Output of a DFT surrogate for materials that may not exist (not first-principles results)

compound	symmetry	system	method	remark	result
tungsten(110) coating on Sr-terminated orthorhombic perovskite-type strontium stannate (010)	-	-	ML-r2SCAN+rVV10	this method failed a lab check	work of interfacial separation per unit area 1.22 J m⁻²
amorphous P66Al34 oxide	-	-	ML-r2SCAN+rVV10	a learned potential made the glass	gravimetric density 2.47 g/cc
CuGa3P2S2	Pm	(001) surface	ML-r2SCAN	-	surface energy γ 0.50 J m⁻²
V5Sb(PO4)6	#1	(010) facet, from the bulk band edges	ML-HSE06	-	ionization potential (IP) 6.20 eV
crystalline AlMo on amorphous HfO2 with 7 O/nm² between them	-	-	ML-r2SCAN	a learned potential made the glass; this method failed a lab check	EWF 3.88 eV
niobium dihydride/germanium(110) metal-semiconductor junction	-	-	ML-r2SCAN	-	energy per unit interface area 1.07 J m⁻²
ML MoSi2N4/palladium(111) interface	-	-	ML-r2SCAN+rVV10	-	energy per unit area to separate the interface into unrelaxed slabs 0.61 J m⁻²
Ba7Al16Cu4Pd4VO40	#1	-	ML-HSE06	-	formation enthalpy -2.58 eV per atom